Estimates, from a fitted model

For each compound: ML-estimated static dielectric constant; ML-estimated bulk modulus [GPa]
Zn$_2$Co$_4$Ge$_5$O$_{16}$ | 10.1 161
Ni$_2$PbO$_4$ | 12.6 163
BiO$_{12}$Sr$_3$Ta$_3$ | 52 126
BiP4NO9 | 11.0 41.6
Ba4SrNb4O15 | 53 115
CuSn(BO$_3$)$_2$ | 8.2 142
Ni$_4$Ag$_5$F$_{13}$ | 8.0 85
Nd$_4$InTe$_2$I$_3$O$_{21}$ | 13.2 79
Mg$_4$AgAs$_3$O$_{12}$ | 8.3 111
NaGaC | 13.2 60
CaIF | 8.3 24.4
Nb2ZrNiO8 | 24.0 179
Al$_{0.92}$Ga$_{0.08}$N (P6$_3$mc) | 9.3 206
Ti$_3$Bi$_2$O$_9$ | 87 120
HgZrO3 (Pnma) | 34.7 165
LuTaTe$_4$ | 20.2 34.2
K4LaSn2H11 | 10.2 19.9
KNdNb$_2$O$_7$ | 52 89
Sr$_3$Sc$_4$MnNb$_2$O$_{15}$ | 27.5 156
Cs$_5$PrNb$_2$Mo$_4$O$_{21}$ | 16.3 40.5
Sr$_2$AlVO$_6$ | 23.4 165
Al0.95In0.05N | 9.5 202
YbTiSbO6 | 22.0 167
Li$_3$FeF$_6$ | 8.1 56